Estimates, from a fitted model

For each compound: ML-estimated static dielectric constant; ML-estimated modulus of compression [GPa]
orthorhombic CsTaO3 (Amm2), 184 83
LiSeNO2, 6.7 27.9
Ba2DyNbCe0.018O5.64S0.4, 38.7 128
CaNd2Ti3O10, 56 162
NaBiMoWO8, 25.8 76
Ba2Te3O11, 15.0 87
Na3As2H6Cl3O18, 5.9 28.5
Li3TaB0.0752Al0.0008O4.115, 15.0 95
Ba2NiSnO6, 17.6 122
Ba5Ta3VO15, 26.1 111
Sc6Zn4Se12S, 14.7 68
GdAl3Bi4O12, 43.9 107
NaMgNbO4, 11.3 107
KFe(MoO4)2, 9.4 31.0
Ti0.6Ge1.4O3, 62 58
Bi2HoO5, 31.0 89
cubic Fe0.1Te0.9O (Fm-3m), 20.5 46.5
monoclinic BeAlTiO4(OH) (P21/c), 11.1 136
Nb2Mg2S7, 16.9 47.6
Sc0.5Al0.5N (P63mc), 18.1 164
LiBeVO4, 7.3 68
Ba2Sr3Nb4O15, 56 113
KGdH2S2O9, 7.2 47.1
La0.5Gd1.5SnO2S3, 19.6 82
ReH4PO4, 5.5 23.7
GdFeWO6, 23.9 148
LaSmO3, 28.1 136
TeMoNiO6, 12.8 66
Sr2Yb2Re4O19, 10.4 54
SmZrTaO6, 30.1 158
Ca2MgGe2O7, 12.8 90
MgTe2H2Se8, 17.6 21.1